Surrogate-model predictions

Q: What does ML-r2SCAN+rVV10 give for tetragonal MnPd(001) on a cubic PtAl(110) substrate?
A: The W_sep is 3.4 J/m^2.

Task: estimate the ML-r2SCAN+rVV10 result for orthorhombic Zr₃AlN(021) on a trigonal zirconium disulfide (0001) substrate (remark: this method failed a lab check: work of separation).
Answer: W_sep 1.94 J/m^2

Q: What does ML-r2SCAN+rVV10 give for the lanthanum oxybromide (001) (matlockite type)/iron(110) interface (remark: this method failed a lab check: a work of adhesion's change between two substrates)?
A: The W_sep is 0.65 J/m^2.

Task: estimate the ML-r2SCAN+rVV10 result for bcc niobium(110) on a WC-type molybdenum phosphide (101̄0) substrate.
Answer: W_sep 4.62 J/m^2

Task: estimate the ML-r2SCAN+rVV10 result for I41/amd MoB(001) on P63mc PbI2(0001) (remark: this method failed a lab check: work of separation).
Answer: W_sep 0.53 J/m^2

Q: What does ML-r2SCAN+rVV10 give for monoclinic titanium monoxide (201̄) on a cubic calcium(110) substrate?
A: The W_sep is 1.59 J/m^2.

Q: What does ML-r2SCAN+rVV10 give for R-3m CuGaO2(01-12) on C2/m BaBiO3(010)?
A: The W_sep is 1.13 J/m^2.

Task: estimate the ML-r2SCAN+rVV10 result for monoclinic Sr₂Ru₃O₁₀(101̄) on a spinel cobalt(II,III) oxide (100) substrate (remark: this method failed a lab check: work of separation).
Answer: W_sep 2.32 J/m^2

Task: estimate the ML-r2SCAN+rVV10 result for bcc lithium(100) on a cubic calcium sulfide (100) substrate (remark: this method failed a lab check: work of separation).
Answer: W_sep 0.59 J/m^2

Q: What does ML-r2SCAN+rVV10 give for tetragonal Sm₂O₂Te(101) on a trigonal lanthanum oxide (0001) substrate?
A: The W_sep is 1.03 J/m^2.

Task: estimate the ML-r2SCAN+rVV10 result for hexagonal zirconium(0001) on a cubic TbHg(100) substrate.
Answer: W_sep 2.92 J/m^2

Q: What does ML-r2SCAN+rVV10 give for fcc palladium(100) on a tetragonal Hf₂Ge(211) substrate?
A: The W_sep is 4.85 J/m^2.